# ML estimates for real and hypothetical materials (not calculations)

With ML-r²SCAN+rVV10, we obtain for monoclinic ErSc$_2$Cl$_3$O$_6$F$_6$ (C2) a maximum ω$_{LO}$(Γ) of 1100 cm-1.
With ML-r2SCAN meta-GGA, we obtain for rhombohedral Al$_2$MgPtO$_6$ (R$\bar{3}$) a maximum ω$_{LO}$(Γ) of 795 cm-1.
Calculations on monoclinic Sr$_2$ZnSbP (P2$_1$/m) with ML-r²SCAN+rVV10 yield a maximum ω$_{LO}$(Γ) of 385 cm-1.
Calculations on orthorhombic Li$_2$LaV$_4$GaO$_{14}$ (Pmn2$_1$) with ML-r2SCAN meta-GGA yield a maximum ω$_{LO}$(Γ) of 1031 cm-1.
Calculations on CdGa2Se4 (I-4) with ML-r²SCAN+rVV10 yield a maximum ω$_{LO}$(Γ) of 273 cm-1.
Calculations on cubic TiSi (F$\bar{4}$3m) with ML-r2SCAN meta-GGA yield a maximum ω$_{LO}$(Γ) of 420 cm-1.
Calculations on SrI2 (P-3m1) with ML-r²SCAN+rVV10 yield a maximum ω$_{LO}$(Γ) of 161 cm-1.
Calculations on rhombohedral Ca$_3$InRhO$_6$ (R$\bar{3}$c) with ML-r2SCAN meta-GGA yield a maximum ω$_{LO}$(Γ) of 630 cm-1.
Calculations on monoclinic Na$_{10}$Ti$_3$NiF$_{22}$ (P2$_1$/c) with ML-r²SCAN+U yield a maximum ω$_{LO}$(Γ) of 628 cm-1.
With ML-r2SCAN meta-GGA, we obtain for CuAuAl2O4 (P-6m2) a maximum ω$_{LO}$(Γ) of 839 cm-1.
Calculations on orthorhombic SrYGa$_3$O$_7$ (Cmm2) with ML-r2SCAN meta-GGA yield a maximum ω$_{LO}$(Γ) of 827 cm-1.
With ML-r2SCAN meta-GGA, we obtain for orthorhombic Ca$_2$PbS$_4$ (Pbam) a maximum ω$_{LO}$(Γ) of 323 cm-1.
With ML-r²SCAN+rVV10, we obtain for orthorhombic CsK$_2$BS$_3$ (Pmmn) a maximum ω$_{LO}$(Γ) of 881 cm-1.
With ML-r2SCAN meta-GGA, we obtain for tetragonal KMnAs (P4/nmm) a maximum ω$_{LO}$(Γ) of 237 cm-1.
With ML-r2SCAN meta-GGA, we obtain for trigonal BaOsTeO$_6$ (P312) a maximum ω$_{LO}$(Γ) of 691 cm-1.
Calculations on orthorhombic Cu$_2$SiTe$_2$S (Cmc2$_1$) with ML-r2SCAN meta-GGA yield a maximum ω$_{LO}$(Γ) of 437 cm-1.